ML-GW (G₀W₀@r²SCAN) predicts that Ge1 P2 Rb2 [#72] has an estimated bandgap of 2.4 eV.
ML-r²SCAN+rVV10 with HSE06 band edges predicts that Pmmn CuTe(001) on Fm-3m NaCl(100) (remark: this method failed a lab check) has an n-type SBH of 3.8 eV.
ML-HSE06+SOC predicts that the junction between AlP and In0.5Al0.5As0.375P0.625, (110) orientation, at the in-plane lattice constant of GaAs (remark: this method failed a lab check) has a barrier height for holes going from AlP to In0.5Al0.5As0.375P0.625 of -0.5 eV.
ML-r2SCAN gives Cu1 O4 Pd2 [#10] an ε_s of 16.
ML-r²SCAN+rVV10 predicts that the Cd(0001)/Ta2C(01−12) interface (remark: this method failed a lab check) has an ideal work of separation of 2.5 J m⁻².
ML-r²SCAN+rVV10 gives Sn(100) on Si3N4(0001) (β-silicon nitride structure) (remark: this method failed a lab check) an ideal work of separation of 0.8 J m⁻².
ML-r²SCAN+rVV10 gives the (201) surface of KRbNaAs [Pna21] a γ_surf of 0.3 J m⁻².
ML-HSE06 gives Zn on Al's site in Sr3AlAs3 [Cmce] (remark: further charges may be stable) a trap level E_t − E_v (0/−) of 0.2 eV.